| crystal | symmetry | system | theory | remark | result |
|---|---|---|---|---|---|
| O13W3 | Amm2 | (011)-oriented surface | ML-r²SCAN | - | surface energy γ 0.39 J/m^2 |
| BiCuO4 | Cmmm | (010)-oriented surface | ML-r²SCAN | - | *NH3 adsorption energy ΔE from r2SCAN -1.28 eV |
| KNa3Sr3CaAs4 | I213 | - | ML-r²SCAN | - | conduction-band effective mass 0.205 mₑ |
| MgBr2·2H2O | Immm | - | ML-r2SCAN+rVV10 | - | conduction-band effective mass 0.36 mₑ |
| AlBa7Bi7La3Te13 | P-1 | - | ML-r²SCAN | - | isotope-pure κph at T = 300 K, averaged over directions (BTE, r2SCAN) 0.76 W m⁻¹ K⁻¹ |
| Sb(0001)–LaAlO3(10−10) interface | - | - | ML-r2SCAN+rVV10 | this method failed a lab check | interfacial work of separation 0.34 J/m^2 |
| a-Be0.7Ti0.3O1.3/1L-WS2 interface | - | - | ML-r2SCAN with hybrid band edges | a learned potential made the glass; this method failed a lab check | conduction band offset (CBO, Be0.7Ti0.3O1.3 minus WS2) 1.23 eV |
| CsCuO(110)/HfSe2(0001), coincidence cell 2 | - | - | ML-r2SCAN+rVV10 | this method failed a lab check | interfacial work of separation 0.39 J/m^2 |
| F12Fe4K2LiS6Sb3 | C2/c | - | ML-GW (G₀W₀@r2SCAN) | - | predicted band gap 2.09 eV |
| CuAu(101)–Mo2C(111) interface | - | - | ML-r2SCAN+rVV10 | this method failed a lab check | interfacial work of separation 2.90 J/m^2 |
| VCo6Pd | P4/mmm | - | ML-r²SCAN | - | shear modulus μ 85 GPa |
| RbTe2Zr3 | P4/mmm | - | ML-r²SCAN | - | enthalpy of formation -0.74 eV/atom |